These calculated values have been blurred a little, so none is exact.

Using approximate r2SCAN, we find that the barrier to migration along the (0 0 1) plane for lithium interstitial migration in wurtzite beryllia (q = +1) is about 1.59 eV.
Modelling N on O's site next to N on O's site in β-Ga2O3 (C2/m) with approximate r2SCAN, one finds that the transition level ε(+2/0) measured from the VBM is 1.42 eV.
Density functional theory with approximate r2SCAN+rVV10 puts the ideal work of separation (W_sep) for Pn-3m Cu2O(110) with a F-43m TiPtSn(110) overlayer at about 2.7 J/m2.
The Eb for Sr_Zr^-2 + V_O^+1 -> (Sr_Zr–V_O)^-1 (isolated defects minus complex) that approximate r2SCAN assigns to a complex of a strontium substitutional on zirconium and an oxygen monovacancy in m-zirconium dioxide is 0.79 eV.
